Surrogate-model predictions

[ML-r2SCAN+rVV10] R-3m NaHoS2(10-14) on P212121 BaGeO3(001): work of separation = 0.64 J/m²
[ML-r2SCAN+rVV10] Fm-3m ThN(100) on P21/m Ir4Si5(001): work of separation = 2.66 J/m²
[ML-r2SCAN+rVV10] RbHoS₂(0001)/LaOCl(001) stack: work of separation = 0.19 J/m²
[ML-r2SCAN+rVV10] Pnma MoGe2(100) on Cmcm Ca3VN3(010) (remark: this method failed a lab check: work of separation): work of separation = 1.16 J/m²
[ML-r2SCAN+rVV10] HoRh(100)/BaS(100) stack (remark: this method failed a lab check: work of separation): work of separation = 1.22 J/m²
[ML-r2SCAN+rVV10] HgCdO₂(100)/CaF₂(110) stack: work of separation = 0.54 J/m²
[ML-r2SCAN+rVV10] Cd(0001)/LuS(100) stack: work of separation = 1.12 J/m²
[ML-r2SCAN+rVV10] tetragonal PbTiO₃(100)/HgF₂(110) stack: work of separation = 1.55 J/m²
[ML-r2SCAN+rVV10] R-3c Al2O3(0001) on P-3m1 CaCd2Sb2(0001): work of separation = 1.45 J/m²
[ML-r2SCAN+rVV10] PrHg(111)/Ba₂ZnN₂(110) stack (remark: this method failed a lab check: work of separation): work of separation = 1.42 J/m²
[ML-r2SCAN+rVV10] Mo₅Si₃(110)/PtAl(110) stack: work of separation = 4.04 J/m²
[ML-r2SCAN+rVV10] Pt₂B(0001)/ZnSiO₃(100) stack (remark: this method failed a lab check: work of separation): work of separation = 1.68 J/m²
[ML-r2SCAN+rVV10] P63/mmc MnTe(10-12) on Fddd RuGa2(001): work of separation = 1.4 J/m²
[ML-r2SCAN+rVV10] CuPd(110) on a Si-ended Ti₃SiC₂(0001) substrate (remark: this method has passed no lab check, and failed one on pairs that react): work of separation = 4.07 J/m²
[ML-r2SCAN+rVV10] Nb₃Au(110)/HfPdSn(110) stack (remark: this method failed a lab check: work of separation): work of separation = 3.59 J/m²
[ML-r2SCAN+rVV10] Ti(0001) on Pd-ended PdCoO2(0001) (delafossite structure) (remark: this method has passed no lab check, and failed one on pairs that react): work of separation = 6.63 J/m²
[ML-r2SCAN+rVV10] Cu₂GeTe₃(101)/Bi₂Se₃(0001) stack (remark: this method failed a lab check: work of separation): work of separation = 0.44 J/m²
[ML-r2SCAN+rVV10] Ti₈Se₃(001)/HfGe₂(021) stack: work of separation = 2.59 J/m²
[ML-r2SCAN+rVV10] NbSb₂(20-1)/Ga₄GeO₈(001) stack (remark: this method failed a lab check: work of separation): work of separation = 1.11 J/m²
[ML-r2SCAN+rVV10] Mo(110)/AlInP₂(100) [zincblende (110)] stack (remark: this method failed a lab check: work of separation): work of separation = 2.89 J/m²
[ML-r2SCAN+rVV10] PdCoO₂(0001)/B(11-20) stack (remark: this method failed a lab check: work of separation): work of separation = 4.71 J/m²
[ML-r2SCAN+rVV10] Pnma PtSi(011) on Pm-3m NbRh3(100): work of separation = 3.95 J/m²
[ML-r2SCAN+rVV10] Pm-3m LuPd(110) on F-43m GaAs(100) (remark: this method failed a lab check: work of separation): work of separation = 2.06 J/m²
[ML-r2SCAN+rVV10] P-62m TaN(10-10) on P6322 BaAl2O4(0001) (remark: this method failed a lab check: work of separation): work of separation = 2.8 J/m²